fcc copper, dilute-limit P incorporation
functional: ML-r2SCAN
heat of solution from its element: 0.2 eV

Zr3Pd3Gd2 (space group Cmcm)
functional: ML-r2SCAN
energy of formation: -0.5 eV/atom